Machine-learning estimates, not calculations

crystal  symmetry  case  theory  remark  result
w-aluminium nitride  -  defect pair of an arsenic-on-nitrogen substitution and a hafnium-on-aluminum substitution  surrogate hybrid DFT (HSE06)  shallow levels aren't counted  acceptor ionization energy (0/1-) 5.12 eV
hexagonal La2O3  P-3m1  Zr on La's site next to interstitial Be  surrogate hybrid DFT (HSE06)  shallow levels aren't counted  acceptor ionization energy (0/1-) 4.82 eV
alpha-stannous oxide  -  defect pair of a hafnium-on-tin substitution and interstitial carbon  ML-hybrid DFT (HSE06)  shallow levels aren't counted  (2+/0) transition level above the valence band 0.44 eV
hafnon (hafnium orthosilicate)  -  defect pair of a magnesium-on-silicon substitution and a tantalum-on-silicon substitution  ML-predicted hybrid DFT (HSE06)  shallow levels aren't counted  acceptor ionization energy (0/1-) 1.33 eV
corundum (aluminium oxide)  -  defect pair of a zinc-on-aluminum substitution and interstitial vanadium  ML-estimated hybrid DFT (HSE06)  shallow levels aren't counted  (2+/1+) double donor level above the valence band 2.82 eV
monoclinic indium gallium zinc oxide  P2/m  defect pair of a calcium-on-indium substitution and interstitial cobalt, an ordered alloy  ML-predicted hybrid DFT (HSE06)  shallow levels aren't counted  (2+/1+) double donor level above the valence band 0.59 eV
monoclinic hafnium dioxide  -  defect pair of an arsenic-on-oxygen substitution and interstitial iron  surrogate hybrid DFT (HSE06)  shallow levels aren't counted  (5+/3+) transition level above the valence band 1.57 eV
rutile TiO2  P42/mnm  Ag on Ti's site next to Ga on Ti's site  ML-predicted hybrid DFT (HSE06)  shallow levels aren't counted  acceptor ionization energy (0/1-) 0.47 eV
zinc-blende indium(III) phosphide  F-43m  defect pair of a chlorine-on-phosphorus substitution and a fluorine-on-phosphorus substitution  ML-hybrid DFT (HSE06)  shallow levels aren't counted  (1+/0) donor level above the valence band 1.24 eV
elemental silicon-I  -  defect pair of interstitial potassium and a silicon self-interstitial  ML-predicted hybrid DFT (HSE06)  shallow levels aren't counted  acceptor ionization energy (0/1-) 1 eV
4H-carborundum  P63mc  defect pair of a missing silicon atom and interstitial chlorine  ML-estimated hybrid DFT (HSE06)  shallow levels aren't counted  (1+/0) donor level above the valence band 0.54 eV
zinc-blende ZnS  F-43m  interstitial C next to interstitial H  ML-hybrid DFT (HSE06)  shallow levels aren't counted  acceptor ionization energy (0/1-) 2.08 eV
bixbyite scandium(III) oxide  -  defect pair of interstitial cobalt and interstitial nitrogen  ML-estimated hybrid DFT (HSE06)  shallow levels aren't counted  (3+/2+) triple donor level above the valence band 1.66 eV
hexagonal germanium oxide  -  defect pair of a missing germanium atom and interstitial lithium  estimated hybrid DFT (HSE06)  shallow levels aren't counted  (1+/0) donor level above the valence band 2.08 eV
β-Si3N4  P63/m  K on Si's site next to Li on Si's site  ML-estimated hybrid DFT (HSE06)  shallow levels aren't counted  (4-/5-) transition level above the valence band 3.55 eV
monoclinic zirconium oxide  P21/c  defect pair of a titanium-on-zirconium substitution and a tungsten-on-zirconium substitution  ML-predicted hybrid DFT (HSE06)  shallow levels aren't counted  (1-/2-) double acceptor level above the valence band 4.93 eV
rutile stannic oxide  -  defect pair of a nitrogen-on-oxygen substitution and a strontium-on-tin substitution  surrogate hybrid DFT (HSE06)  shallow levels aren't counted  (3+/2+) triple donor level above the valence band 1.14 eV
cubic boron nitride  F-43m  defect pair of a missing nitrogen atom and interstitial copper  surrogate hybrid DFT (HSE06)  shallow levels aren't counted  (1+/0) donor level above the valence band 3.1 eV
cubic carbon  Fd-3m  defect pair of substitutional indium and substitutional silicon  estimated hybrid DFT (HSE06)  shallow levels aren't counted  acceptor ionization energy (0/1-) 3.01 eV
monoclinic gallia  -  defect pair of a rhenium-on-gallium substitution and a silicon-on-gallium substitution  ML-estimated hybrid DFT (HSE06)  shallow levels aren't counted  (2+/1+) double donor level above the valence band 3.27 eV
alpha-beryllia  -  defect pair of a tantalum-on-beryllium substitution and interstitial cobalt  surrogate hybrid DFT (HSE06)  shallow levels aren't counted  (4+/3+) transition level above the valence band 2.73 eV
HfZrO4  Pc  Al on Hf's site next to Re on Hf's site, an ordered alloy  ML-estimated hybrid DFT (HSE06)  shallow levels aren't counted  (1+/0) donor level above the valence band 2.95 eV
cubic gallium(III) arsenide  -  defect pair of a tin-on-gallium substitution and interstitial chromium  ML-estimated hybrid DFT (HSE06)  shallow levels aren't counted  (2+/1+) double donor level above the valence band 0.61 eV
wurtzite gallium(III) nitride  -  defect pair of a barium-on-gallium substitution and interstitial chlorine  surrogate hybrid DFT (HSE06)  shallow levels aren't counted  (2+/1+) double donor level above the valence band 0.22 eV
alpha-quartz silicon dioxide  P3221  defect pair of a barium-on-silicon substitution and a zirconium-on-silicon substitution  surrogate hybrid DFT (HSE06)  shallow levels aren't counted  (2+/1+) double donor level above the valence band 0.52 eV
3C-gallium(III) phosphide  -  defect pair of a strontium-on-gallium substitution and interstitial iron  ML-estimated hybrid DFT (HSE06)  shallow levels aren't counted  (1+/0) donor level above the valence band 0.14 eV
bixbyite In2O3  Ia-3  Zn on In's site next to interstitial C  estimated hybrid DFT (HSE06)  shallow levels aren't counted  (3+/1+) transition level above the valence band 2.34 eV
cubic dicopper oxide  Pn-3m  defect pair of a barium-on-copper substitution and a fluorine-on-oxygen substitution  ML-predicted hybrid DFT (HSE06)  shallow levels aren't counted  (2+/1+) double donor level above the valence band 0.24 eV
ceria (CeO2)  Fm-3m  As on Ce's site next to In on Ce's site  ML-estimated hybrid DFT (HSE06)  shallow levels aren't counted  (1+/0) donor level above the valence band 0.71 eV
zircon (ZrSiO4)  -  defect pair of a calcium-on-silicon substitution and interstitial nitrogen  ML-estimated hybrid DFT (HSE06)  shallow levels aren't counted  (2-/3-) triple acceptor level above the valence band 4.17 eV
MgO  Fm-3m  Ga on Mg's site next to interstitial Co  estimated hybrid DFT (HSE06)  shallow levels aren't counted  (1-/2-) double acceptor level above the valence band 6.41 eV